Machine-learning estimates, not calculations

tetragonal SrTiO3 (I4/mcm), substitutional Ag on the Sr sublattice next to Cl substituting for O; surrogate HSE06 (remark: shallow levels aren't counted); E_C − ε(+1/0): 2.8 eV
cuprite Cu2O, In on Cu's site next to P on Cu's site; estimated HSE06; binding energy when E_F lies at the valence band's top: -1.39 eV
rhombohedral LaAlO3, complex of In substituting for Al and a Si atom occupying an Al site; estimated HSE06; charge-conserving binding energy for In_Al(0) + Si_Al(+1) → In_Al–Si_Al(+1): 0.11 eV
HfZrO4 (Pc), substitutional Sr on the Zr site as a nearest neighbour of one Fe atom in place of a host Hf atom, an ordered alloy; surrogate HSE06 (remark: shallow levels aren't counted); -4/-5 level relative to the VBM: 5.56 eV
HfSiO4 (I41/amd), Sn on Si's site next to interstitial F; ML-predicted HSE06; neutral-state association energy: 0.51 eV
crystalline InGaZnO4, with Ga and Zn ordered in rows, Mg on In's site next to Sr on Zn's site; estimated HSE06 (remark: shallow levels aren't counted); +1/0 charge-state transition energy above the VBM: 0.36 eV
zinc-blende ZnS (F-43m), As_S-V_S complex; ML-HSE06; binding energy for E_F pinned at the conduction band's bottom: -0.12 eV
diamond cubic Si (Fd-3m), Cu_i-Cu_i complex; ML-predicted HSE06; defect-pair binding energy for Cu_i(0) + Cu_i(0) → Cu_i–Cu_i(0): 0.63 eV
wurtzite GaN (P63mc), first-neighbour pair formed by the Mn-on-Ga substitution and S on the N sublattice; ML-estimated HSE06 (remark: shallow levels aren't counted); E_C − ε(+1/0): 1.98 eV
zinc-blende AlAs, Be on the Al sublattice in the first coordination shell of the Cl_As substitutional defect; ML-HSE06; binding energy for Be_Al(-1) + Cl_As(+2) → Be_Al–Cl_As(+1): 1.19 eV
zinc-blende ZnSe, complex of As on the Se site and substitutional As on the Se sublattice; ML-HSE06 (remark: shallow levels aren't counted); +2/+1 level, VBM-referenced: 0.09 eV
wurtzite ZnO (P63mc), Sn substituting for Zn paired with a single Mn interstitial at nearest-neighbour distance; ML-HSE06 (remark: shallow levels aren't counted); +4/+3 level relative to the VBM: 0.84 eV
bixbyite In2O3 (Ia-3), Be_In-Zn_In pair; estimated HSE06; association energy for Be_In(0) + Zn_In(-1) → Be_In–Zn_In(-1): 0.3 eV
3C-SiC, complex of substitutional Li on the C sublattice and a Te atom occupying a C site; estimated HSE06; energy lowering upon pairing, Li_C(0) + Te_C(+2) → Li_C–Te_C(+2): 0.91 eV
polar orthorhombic HfO2, complex of sodium in place of one hafnium atom and a titanium atom occupying a hafnium site; ML-HSE06; binding energy, neutral complex from neutral partners: 0.52 eV
α-Al2O3, La on Al's site next to interstitial C; surrogate HSE06; binding energy (positive if they attract) (La_Al(0) + C_i(0) → La_Al–C_i(0)): 0.54 eV